Estimated by a model fitted to DFT

When a L21 Co<sub>2</sub>MnAl(100)/palmierite-type Sr<sub>3</sub>V<sub>2</sub>O<sub>8</sub>(0001) junction is calculated with estimated r²SCAN+rVV10 (remark: this method failed a lab check: work of separation), the work of separation (WoS) is 0.91 J/m2.

We ran estimated r²SCAN+rVV10 on Fd-3m LaRh2(100) on I41/amd SrCu2O2(101) (remark: this method failed a lab check: work of separation) and found that its work of separation (WoS) is 2.04 J/m2.

When a rhombohedral SrCN<sub>2</sub>(01-12)/cubic ZnS(110) junction is calculated with estimated r²SCAN+rVV10, the work of separation (WoS) is 1.14 J/m2.

We ran estimated r²SCAN+rVV10 on an α-Al(111)/cubic TbNiSb(110) junction (remark: this method failed a lab check: work of separation) and found that its work of separation (WoS) is 1.84 J/m2.

We ran estimated r²SCAN+rVV10 on a tetragonal Nb<sub>5</sub>Si<sub>3</sub>(101)/hexagonal HfB<sub>2</sub>(11-20) junction and found that its work of separation (WoS) is 4.44 J/m2.

When a fcc Cu(100)/M-LiTa<sub>3</sub>O<sub>8</sub>(110) junction is calculated with estimated r²SCAN+rVV10 (remark: this method failed a lab check: work of separation), the work of separation (WoS) is 0.7 J/m2.

We ran estimated r²SCAN+rVV10 on a cubic Mo<sub>3</sub>Ge(100)/cubic SrF<sub>2</sub>(111) junction (remark: this method failed a lab check: work of separation) and found that its work of separation (WoS) is 0.71 J/m2.

We ran estimated r²SCAN+rVV10 on a cubic LaH<sub>2</sub>(111)/tetragonal NbAs(103) junction and found that its work of separation (WoS) is 2.1 J/m2.

We ran estimated r²SCAN+rVV10 on a tetragonal Zr<sub>5</sub>Te<sub>4</sub>(100)/hexagonal Ru(10-11) junction and found that its work of separation (WoS) is 2.67 J/m2.

We ran estimated r²SCAN+rVV10 on a hexagonal Ru(0001)/L12 VRh<sub>3</sub>(110) junction and found that its work of separation (WoS) is 4.82 J/m2.

We ran estimated r²SCAN+rVV10 on Co(0001)/LaInO<sub>3</sub>(100) (remark: this method failed a lab check: a work of adhesion's change between two substrates) and found that its interfacial cleavage energy is 1.85 J/m2.

We ran estimated r²SCAN+rVV10 on an orthorhombic CaTi<sub>2</sub>O<sub>4</sub>(001)/TaN(10-10) [P-62m] junction and found that its work of separation (WoS) is 3.07 J/m2.